Rough figures, taken from calculations and perturbed at random.

Result for the Al0.3125Ga0.6875As0.0625Sb0.9375–InSb0.125As0.875 heterointerface (substrate: GaSb(110)), approximate HSE06 + SOC level, conduction band offset of InAs0.875Sb0.125 with respect to Al0.3125Ga0.6875As0.0625Sb0.9375: -1.18 eV.
Method: approximate dielectric-dependent hybrid + SOC; property: conduction band offset of SrZr0.5Ge0.5O3 with respect to BaSnO3; structure: BaSnO3/SrZr0.5Ge0.5O3 on Ca0.5Pb0.5Hf0.25Sn0.75O3(001) (remark: this method failed a lab check: barrier for electrons); value: about 3.27 eV.
Modelling AlAs/Al0.375Ga0.625As on AlAs(001) with approximate HSE06 + SOC, one finds that the conduction band offset of Al0.375Ga0.625As with respect to AlAs is 0.14 eV.
Checked the approximate HSE06 + SOC conduction band offset of GaN with respect to Al0.375Ga0.625N for the Ga0.625Al0.375N–GaN heterointerface (substrate: GaN(10−10)) and got -0.42 eV.
